{"compound": "Sr4NiAgIO14", "space_group": "P-1", "method": "ML-DFT-r2SCAN", "estimated SOC-corrected minimum direct gap [eV]": 1.12}
{"compound": "C34H18O20Sr5", "space_group": "P-1", "method": "ML-r2SCAN+rVV10 shifted to the HSE06 gap", "long-wavelength refractive index": 1.76}
{"compound": "TaZn7", "space_group": "Fm-3m", "method": "ML-DFT-r2SCAN", "average elastic wave velocity vm [km/s]": 2.35}
{"compound": "YMg4Au", "space_group": "P-62m", "method": "ML-DFT-r2SCAN", "interband part of Im ε(ω) at a photon energy of 1.25 eV": 30.8}